Estimated by a model fitted to DFT

compound	method	work of separation W_sep [J/m^2]
Ba₂TiO₄ (010) (P2₁/c) on TbVO₄ (110) (I4₁/amd)	ML-estimated r²SCAN+rVV10	1.1
NbAs (101) (I4₁md) on MoC (101̄0) (P6̄m2)	ML-estimated r²SCAN+rVV10	3.5